Crystal, Symmetry, Method, Remark, Highest phonon wavenumber at q = 0 (without LO–TO splitting) [1/cm]
La₄Y₁₆Si₇Rh₂, C2/m, ML-r²SCAN, without LO-TO splitting, 260